Q: What does ML-HSE06 hybrid DFT give for S on the O site (S_O) in silica in #122 (remark: further charges may be stable)?
A: The (-/0) level relative to the valence band maximum is 7.4 eV.

Q: What does ML-HSE06 hybrid DFT give for a K vacancy defect (Vac_K) in K2CeAg2S4 in #12 (remark: further charges may be stable)?
A: The (-/0) level relative to the valence band maximum is 0.1 eV.

Task: estimate the ML-DD-RSH-CAM result for O vacancy in ZrSnO4 in Cmmm (remark: further charges may be stable).
Answer: (-/0) level relative to the valence band maximum 5.0 eV

Q: What does ML-r²SCAN+rVV10 with HSE06 band edges give for a N vacancy defect (Vac_N) in C5H5AgFN3O3 in #18 (remark: further charges may be stable)?
A: The (-/0) level relative to the valence band maximum is 2.8 eV.

Q: What does ML-r²SCAN with HSE06 band edges give for S on the F site (S_F) in barium zinc fluoride in #36 (remark: further charges may be stable)?
A: The (-/0) level relative to the valence band maximum is 2.9 eV.

Q: What does ML-r²SCAN+rVV10 with HSE06 band edges give for Mn on the Zn site (Mn_Zn) in Ba2ZnSb2 in #72 (remark: further charges may be stable)?
A: The (-/0) level relative to the valence band maximum is 0.8 eV.

Q: What does ML-r²SCAN with HSE06 band edges give for N on the Ge site (N_Ge) in GeSi3O8 in #154 (remark: further charges may be stable)?
A: The (-/0) level relative to the valence band maximum is 4.0 eV.

Task: estimate the ML-r²SCAN+rVV10 with HSE06 band edges result for Sn on the Ga site (Sn_Ga) in InGaP2 in #122 (remark: further charges may be stable).
Answer: (-/0) level relative to the valence band maximum 2.0 eV

Task: estimate the ML-r²SCAN with HSE06 band edges result for Ce on the Na site (Ce_Na) in NaSr5GeSe5 in #8 (remark: further charges may be stable).
Answer: (-/0) level relative to the valence band maximum 2.3 eV

Task: estimate the ML-r²SCAN with HSE06 band edges result for Nb on Mo's site in Sc6MoO12 in R-3 (remark: further charges may be stable).
Answer: (-/0) level relative to the valence band maximum 0.8 eV

Q: What does ML-DD-RSH-CAM give for Sb on the O site (Sb_O) in YRh(BO3)2 in #148 (remark: further charges may be stable)?
A: The (-/0) level relative to the valence band maximum is 4.0 eV.

Task: estimate the ML-DD-RSH-CAM result for Bi on the Te site (Bi_Te) in Rb2Te3 in #62 (remark: further charges may be stable).
Answer: (-/0) level relative to the valence band maximum 1.1 eV